melt-quenched amorphous Si<sub>0.15</sub>Sb<sub>0.23</sub>S<sub>0.62</sub>; an ML model of a learned potential; density: 2.94 g/cm³
amorphous Si85Y10Al5 oxynitride with 8% N; an ML model of a learned potential; density: 2.57 g/cm³
melt-quenched amorphous silicon titanium magnesium oxynitride (Ti/(Si+Ti+Mg) = 0.06, Mg/(Si+Ti+Mg) = 0.05, N/(N+O) = 0.1); an ML model of a learned potential; density: 2.34 g/cm³
amorphous Sb29Ge5Al5Se61; an ML model of a learned potential; density: 4.88 g/cm³
melt-quenched amorphous In<sub>0.13</sub>Te<sub>0.8</sub>S<sub>0.07</sub>; an ML model of a learned potential; density: 5.69 g/cm³
melt-quenched amorphous silicon strontium titanium oxynitride (Sr/(Si+Sr+Ti) = 0.24, Ti/(Si+Sr+Ti) = 0.04, N/(N+O) = 0.27); an ML model of a learned potential; density: 3.11 g/cm³
melt-quenched amorphous Ge<sub>0.07</sub>Si<sub>0.31</sub>Se<sub>0.62</sub>; an ML model of a learned potential; density: 3.23 g/cm³
melt-quenched amorphous Ga<sub>0.85</sub>Al<sub>0.15</sub>O<sub>1.5</sub>; an ML model of a learned potential; density: 4.10 g/cm³